These calculated values have been blurred a little, so none is exact.

Note that the approximate r²SCAN segregation energy (from the interior of Ge) for interstitial copper at the interface of germanium grown on (001)-oriented silicon (1.69·10¹⁴ at./cm²) (remark: another sort of site lies lower) is -0.6 eV.
In approximate r²SCAN, the upper bound on the migration barrier (within the (2 0 -1) plane) associated with Be migration by the interstitial mechanism in Al2O3 (C2/m, θ-phase, charge +2) is about 1.5 eV.
The conduction offset (film less substrate) that approximate r2SCAN+rVV10 with HSE06 band edges assigns to a TbN(100) (Fm-3m)/SrGd2O4(001) (Pnma) stack (remark: 4f levels left out) is -2.52 eV.
Approximate r²SCAN energy relative to the main interface site (as an interstitial, in the interior of Ge) for Li in an interfacial interstitial site of the GaAs/Ge(110) heterostructure (1.46·10¹⁴ at./cm²): about 0.0 eV.
As for a F–F defect pair (F_{O}–F_{O}) in hafnon (HfO4Si) (remark: some electrons of F_O–F_O(-4) may be the host's own), the metastable transition level below conduction band (-3/-4) with approximate HSE comes out at about 0.22 eV.
The approximate dielectric-dependent hybrid + SOC data give the hole barrier from the first layer into the second for β-Ga2O3/β-Al1.25Ga0.75O3 on β-Al1.25Ga0.75O3(010) (remark: this method failed a lab check: barrier for holes) as -0.1 eV.
What does approximate r²SCAN give for the binding energy (positive if they attract) (P_N(0) + N_i(0) → P_N–N_i(0)) of a N–P defect pair (N_{i}–P_{N}) in hexagonal GaN? about 0.20 eV.
Q: What is the approximate PBE0 transition level above valence band (-1/-4) for a vacancy–Si defect pair (V_{O}–Si_{Al}) in theta-Al2O3 (C2/m) (remark: Si_Al–v_O(-4) can rearrange into a lower defect; some electrons of Si_Al–v_O(-4) may be the host's own; Si_Al–v_O(-4) may not be converged)? A: 6.78 eV.
With approximate HSE, the transition level below conduction band (+1/0) for Zn on Ga's site in InGaZnO4 (P2/m, an ordered alloy) is 3.1 eV.
